Estimated by a model fitted to DFT

When W₂B (101)/NiB (010) is calculated with ML-estimated r²SCAN+rVV10, the work of interfacial separation is 4.58 J m-2. We ran ML-estimated r²SCAN+rVV10 on BaSe (100)/MgF₂ (100) and found that its work of interfacial separation is 0.54 J m-2. We ran ML-estimated r²SCAN+rVV10 on NiSi (011)/NdBO₃ (100) (remark: this method failed a lab check: work of separation) and found that its work of interfacial separation is 1.33 J m-2. When AlTi₄N₃ (0001)/Zr₃AlN (010) is calculated with ML-estimated r²SCAN+rVV10, the work of interfacial separation is 3.83 J m-2. When Ti₂AlN (0001)/K₂Te (111) is calculated with ML-estimated r²SCAN+rVV10 (remark: this method failed a lab check: work of separation), the work of interfacial separation is 1.01 J m-2. When RuP₂ (010)/BiO₂ (100) is calculated with ML-estimated r²SCAN+rVV10, the work of interfacial separation is 1.62 J m-2. We ran ML-estimated r²SCAN+rVV10 on Ta (111)/Ag (110) and found that its work of interfacial separation is 3.31 J m-2. When ZrTe (112̄0)/ZnWO₄ (110) is calculated with ML-estimated r²SCAN+rVV10 (remark: this method failed a lab check: work of separation), the work of interfacial separation is 1.55 J m-2. When F-43m GaAs(110) on Cmcm TlI(111) is calculated with ML-estimated r²SCAN+rVV10, the work of interfacial separation is 0.53 J m-2. We ran ML-estimated r²SCAN+rVV10 on TiAl (001)/MgMoN₂ (101̄2) (remark: this method failed a lab check: work of separation) and found that its work of interfacial separation is 5.33 J m-2. When SrSn₂As₂ (0001)/RbN₃ (100) is calculated with ML-estimated r²SCAN+rVV10 (remark: this method failed a lab check: work of separation), the work of interfacial separation is 0.26 J m-2. When CaGeN₂ (110)/Bi₂Te₂S (0001) is calculated with ML-estimated r²SCAN+rVV10, the work of interfacial separation is 0.38 J m-2. We ran ML-estimated r²SCAN+rVV10 on a Hf (0001) coating on B-terminated CuAl2-type Mo₂B (001) (remark: this method has passed no lab check, and failed one on pairs that react) and found that its work of separation (WoS) is 4.78 J m-2. We ran ML-estimated r²SCAN+rVV10 on I4/mmm VNi3(101) on Fm-3m LaSe(100) and found that its work of interfacial separation is 2.4 J m-2. When a Co (0001) coating on bismite-type Bi₂O₃ (010) is calculated with ML-estimated r²SCAN+rVV10 (remark: this method failed a lab check: a work of adhesion's change between two substrates), the work of separation (WoS) is 1.15 J m-2. We ran ML-estimated r²SCAN+rVV10 on TiB (001)/V₃Sn (100) and found that its work of interfacial separation is 4.43 J m-2. We ran ML-estimated r²SCAN+rVV10 on RbTmS₂ (0001)/CaAgP (101̄0) and found that its work of interfacial separation is 1.12 J m-2. When TaB (111)/cubic SrZrO₃ (100) is calculated with ML-estimated r²SCAN+rVV10 (remark: this method failed a lab check: work of separation), the work of interfacial separation is 1.7 J m-2. When Co₂MnSi (110)/Ba₂ZnO₃ (001) is calculated with ML-estimated r²SCAN+rVV10 (remark: this method failed a lab check: work of separation), the work of interfacial separation is 1.13 J m-2. We ran ML-estimated r²SCAN+rVV10 on CuGaS₂ (110)/tetragonal ZrO₂ (100) and found that its work of interfacial separation is 1.32 J m-2. When CaMg₂Bi₂ (0001)/BaSiF₆ (112̄0) is calculated with ML-estimated r²SCAN+rVV10, the work of interfacial separation is 0.51 J m-2. When LiBr (110)/BeS (110) is calculated with ML-estimated r²SCAN+rVV10, the work of interfacial separation is 0.31 J m-2. When trigonal Pr₂O₃ (0001)/ScAlN₂ (010) [wurtzite (10-10)] is calculated with ML-estimated r²SCAN+rVV10, the work of interfacial separation is 1.77 J m-2. We ran ML-estimated r²SCAN+rVV10 on RuTe₂ (111)/CaMg₂Sb₂ (0001) and found that its work of interfacial separation is 1.01 J m-2.